Properties predicted by machine learning for known or invented materials (not calculations)

Calculations on the (101) surface of KC3ON4H (Fdd2) with ML-r²SCAN yield a surface energy γ of 0.17 J m⁻².
With ML-HSEsol, we obtain for lithium niobite (P6₃/mmc) a predicted bandgap of 2.37 eV.
With ML-r²SCAN+rVV10, we obtain for Ti₅Si₄ (001) (P4₁2₁2) deposited on strontium metaantimonate (101̄1) (P3̄1m) (remark: this method failed a lab check) a W_sep of 3.37 J m⁻².
Calculations on KNpGaNi2Cl10 (P-1) with ML-r²SCAN+U yield a mh of 11.4 m_0.
With ML-r²SCAN+rVV10, we obtain for Cd₂SnGeN₄ (Pc) a mh of 1.39 m_0.
Calculations on Cu(NH₃)₅F₂·NH₃ (P2₁) with ML-r²SCAN+rVV10 yield an average electron effective mass of 26.1 m_0.
Calculations on Hg₃TeO₆ (Ia3̄d) with ML-r²SCAN, with HSE06's ε∞ yield a static dielectric constant of 11.7.
Calculations on a (3 1 1) slab of TaCrMn₄ (F4̄3m) with ML-RPBE yield a RPBE adsorption energy of OH of -1.52 eV.
With ML-r²SCAN, we obtain for Ba₃Sr on a-HfO₂ (remark: a learned potential made the glass) a W_sep (unrelaxed) of 2.44 J m⁻².
With an ML model of a dielectric-dependent hybrid with spin–orbit coupling, we obtain for β-Al0.25In0.5Ga1.25O3/β-Al0.75Ga1.25O3 on β-Ga2O3(010) (remark: this method failed a lab check) a valence band offset (β-Al₀.₂₅In₀.₅Ga₁.₂₅O₃ relative to β-Al₀.₇₅Ga₁.₂₅O₃) of 0.12 eV.
Calculations on Sc₆Cu₂GeIr₆ (P4/mnc) with ML-r²SCAN yield an ωp of 3.21 eV.
With ML-r²SCAN+rVV10 with HSE06 band edges, we obtain for a potassium aurate (011) (Pmmm)/magnesium tetraboride (101) (Pnma) heterostructure a valence band offset (KAuO₂ relative to MgB₄) of -2.33 eV.